Surrogate-model predictions for known or invented materials:

[ML-r2SCANh] Y2Mg4Sn3O13 (C2/c, no. 15): static k value = 11.3
[ML-r2SCAN+U] In3(NbO4)2 (P21/c), neutral In vacancy, In-rich: E_f = 1.05 eV
[ML-r²SCAN] monoclinic potassium yttrium tungstate: G-modulus = 45.9 GPa
[ML-r2SCAN+rVV10] SnSe(010) [Cmcm]/Ag(111) stack, coincidence cell 3 (remark: this method failed a lab check): work of separation = 0.88 J m⁻²
[ML-r²SCAN] aluminum (Im-3m, no. 229), isolated Hf solute atom: dissolution energy from the elemental solute = -0.93 eV
[an ML model of the study of adsorption in HSE06 (starting from r2SCAN's structures)] K5GaSi2 (I4/mcm), (100) surface: H adsorption energy (HSE06) = -0.24 eV
[ML-r²SCAN] KPbB5O9 (P21/c): electron effective mass m* = 2.37 m₀
[ML-r2SCAN with HSE06 band edges] strontium zinc oxide (P3121, no. 152), point defect Co_Zn (remark: further charges may be stable): acceptor ionization energy (0/-) = 3.90 eV
[ML-r²SCAN] Gd2Zn2O5(201) surface (C2221, no. 20), from the bulk band edges: ionization potential = 5.28 eV
[ML-r²SCAN] rhodium metal (Im-3m, no. 229), isolated Mg solute atom: dissolution energy from the elemental solute = -0.93 eV
[ML-r²SCAN] PdRh3P3 (C2/m, no. 12): ΔEf = -0.65 eV per atom
[ML-HSE] NaK2SnF8 (P2/m): predicted Eg = 4.56 eV
[ML-r2SCAN+rVV10] amorphous Ti47Ni34Zr14Si5 oxide (remark: a learned potential made the glass): formation energy = -2.94 eV per atom
[ML-HSE] a-Al13S33Sb30Te24 (remark: a learned potential made the glass): predicted band gap Eg excluding band-tail states = 1.81 eV
[ML-r2SCAN with HSE06 band edges] AgAuAl2S4 (I-42m, no. 121), point defect Na_Ag, under the most favorable growth conditions for the defect (remark: further charges may be stable): formation energy with the Fermi level at midgap = 0.52 eV
[ML-r2SCAN+U] Ti3GeO6 (Cmc21, no. 36): electron effective mass m* = 3.5 m₀
[ML-r2SCAN+rVV10 on a learned potential's paths] CsNiS (C2/m, no. 12), S_i diffusion, path: the easiest: barrier height for migration = 0.78 eV
[ML-r2SCAN+D3] a-As47Ga14S39 (remark: a learned potential made the glass): formation energy = -0.19 eV per atom
[ML-r2SCAN with HSE06 band edges] Ga2AsSb(001)–Ir2Si interface (remark: this method failed a lab check): φBn = 0.18 eV
[ML-HSE06+D3] Na2SnTeSe2 (Cmc21, no. 36): ΔEf = -0.79 eV per atom
[ML-r2SCAN+rVV10 with HSE06 band edges] Hg2CdS3 (Cc, no. 9), point defect v_S, under the most favorable growth conditions for the defect (remark: further charges may be stable): formation energy with the Fermi level at midgap = 0.67 eV
[ML-r2SCAN+rVV10] Zn2GeO4 (Fd-3m): r2SCAN-BTE orientationally averaged lattice thermal conductivity at 300 K in the isotopically pure limit = 12.7 W/(m·K)
[ML-r²SCAN] KZn2(HPO4)(PO4) (I-42d): predicted Eg = 4.74 eV
[ML-HSE] CsKSnF6 (Pbcn, no. 60): predicted Eg = 7.77 eV
[ML-r²SCAN] CuCd(AsO4)(OH) (Pnma, no. 62): bulk modulus K = 89 GPa
[ML-r²SCAN] a-MgO-TiO2-P2O5 (38.7 mol% TiO2 and 4.7 mol% P2O5, balance MgO) (remark: a learned potential made the glass): total dielectric constant (electronic + ionic) = 15.0
[ML-r2SCAN+U] Mg8FeGa8Al7O32 (C2): G-modulus = 105 GPa
[ML-r²SCAN] TiSn3Pd4O12 (P-1, no. 2) (remark: without LO-TO splitting): highest phonon wavenumber at q = 0 (without LO–TO splitting) = 703 1/cm
[ML-r²SCAN] NaYb2N3F16 (Cmm2, no. 35): effective mass of holes = 25.0 m₀
[an ML model of a dielectric-dependent hybrid + spin-orbit coupling] junction between β-Ga1.25Al0.75O3 and β-AlGaO3 grown on β-AlIn0.25Ga0.75O3(−201) (remark: this method failed a lab check): electron barrier from β-Al0.75Ga1.25O3 into β-AlGaO3 = 0.26 eV
[an ML model of the study of adsorption in HSE06+D4 (starting from r2SCAN's structures)] ErPdAl(21-31) surface (P-62m, no. 189): adsorption energy of chlorine from HSE06 with the D4 dispersion correction = -2.73 eV